Machine-learning estimates, not calculations

Formula & Symmetry & Case & Functional & Remark & Result \\
\hline
hexagonal La2O3 & - & Ti_La-Cu_i complex & surrogate HSE06 & shallow levels aren't counted & +3/+2 ionization level above the VBM 1.85 eV \\
anatase TiO2 & I41/amd & In on Ti's site next to interstitial Co & ML-predicted HSE06 & shallow levels aren't counted & +1/0 level, VBM-referenced 2.9 eV \\
rutile SnO2 & P42/mnm & nearest-neighbor pair of a nickel atom at an interstitial site and gallium substituting for tin & ML-HSE06 & shallow levels aren't counted & transition level for +2/+1 relative to the VBM 0.54 eV \\
α-Al2O3 & - & Co_i interstitial paired with a K interstitial & ML-HSE06 & shallow levels aren't counted & transition level above valence band (0/-2) 7.93 eV \\
cubic BN & - & Y_B-O_i complex & ML-estimated HSE06 & shallow levels aren't counted & 0/-2 level relative to the VBM 4.07 eV \\
monoclinic ZrO2 & P21/c & Ti_Zr-Na_i pair & ML-estimated HSE06 & shallow levels aren't counted & transition level for 0/-1 relative to the VBM 4.84 eV \\
bulk 2H-WS2 & - & nearest-neighbour configuration of Ti at a site normally held by W and interstitial Na & ML-predicted HSE06 & shallow levels aren't counted & position of the 0/-1 level above the VBM 0.21 eV \\
InGaZnO4 & P2/m & first-neighbour pair formed by a single O atom replacing In and the Re_Ga substitutional defect, an ordered alloy & ML-estimated HSE06 & shallow levels aren't counted & ε(+2/+1) above the valence band maximum 2.09 eV \\
low quartz (SiO2) & - & lithium in place of one silicon atom paired with a F_i interstitial & surrogate HSE06 & shallow levels aren't counted & thermodynamic 0/-1 level above the valence band 2.59 eV \\
cubic CaF2 & - & Na_Ca-Ni_Ca complex & ML-predicted HSE06 & shallow levels aren't counted & location of ε(-1/-2) above the valence band edge 6.66 eV \\
cubic GaP & - & Hf on Ga's site next to Si on Ga's site & surrogate HSE06 & shallow levels aren't counted & location of ε(+2/+1) above the valence band edge 2.15 eV \\
hafnon, HfSiO4 & - & complex of a C_O substitution and Sc replacing a Hf atom & ML-predicted HSE06 & shallow levels aren't counted & E(-2/-3) − E_VBM 4.42 eV \\
β-Si3N4 & - & P substituting for Si next to the Sn-on-Si substitution & estimated HSE06 & shallow levels aren't counted & (+1/-1) level measured from the valence band maximum 3.58 eV \\
ZnO & - & vanadium interstitial paired with an indium-for-zinc substitution & ML-predicted hybrid DFT (HSE06) & shallow levels aren't counted & transition level above valence band (+2/+1) 2.37 eV \\